orthorhombic Ca4AgAu5 (Cmc21, No. 36)
functional: ML-r²SCAN
interband ε2 (1.25 eV): 16

MnCoIrGa (P-62m)
functional: ML-r²SCAN
interband ε2 (1.25 eV): 27

tetragonal MgTa2Ni9 (P4/mmm, No. 123)
functional: ML-r²SCAN
interband ε2 (1.25 eV): 48

tetragonal ordered YIn0.5Ga3.5 (P-4m2, No. 115)
functional: ML-r²SCAN
interband ε2 (1.25 eV): 44

CrMnGaC (P-3m1)
functional: ML-r²SCAN
interband ε2 (1.25 eV): 27

tetragonal Hf2Pd9Al (P4/mmm, No. 123)
functional: ML-r²SCAN
interband ε2 (1.25 eV): 17

orthorhombic ordered SrGa0.5Al0.5 (Cmcm, No. 63)
functional: ML-r²SCAN
interband ε2 (1.25 eV): 19

Ti6TeAl (P-6m2)
functional: ML-r²SCAN
interband ε2 (1.25 eV): 34

orthorhombic Sc6Ir5Sn (Immm, No. 71)
functional: ML-r²SCAN
interband ε2 (1.25 eV): 33

triclinic Li8Ag5SbAu (P-1, No. 2)
functional: ML-r²SCAN
interband ε2 (1.25 eV): 26

orthorhombic Sn6Zn5As (Cmmm, No. 65)
functional: ML-r²SCAN
interband ε2 (1.25 eV): 53

orthorhombic Rh2SnP (Pmc21, No. 26)
functional: ML-r²SCAN
interband ε2 (1.25 eV): 21